Estimates, from a fitted model

For each compound: ML-estimated ΔH_f [eV/at.]; ML-estimated volume per atom [Å³]
PuO1.9S0.1: -3.43 14.2
PaI5: -1.01 43
orthorhombic UTm (Pnma, no. 62): 0.01 26
Ir5U: -0.38 16.3
ThMn3 (P63/mmc): -0.13 17.8
cubic NpSb3 (Pm-3m, no. 221): -0.52 26
Fe3UP2: -0.73 13.3
PuSiO4: -3.34 12.4
PoCl3: -0.73 29
Pa2SrO6: -3.85 14.4
CePo: -1.43 35
Cr2ThTe5: -0.75 27
PaHf: -0.08 24
orthorhombic U2GeH4O10 (Fddd, no. 70): -2.24 12.8
NiUO4: -2.61 12.1
PuGeO4: -2.75 12.7
UCsO3: -3.16 17.3
tetragonal UGe (I41/amd, no. 141): -0.50 22
NpPd (Pnma): -0.57 22
In2Th: -0.42 27
RaCl2: -2.93 32
Cr3U3MgSe19: -0.86 24
Pa3NaF16: -3.89 14.8
PuKCs2I6: -1.65 49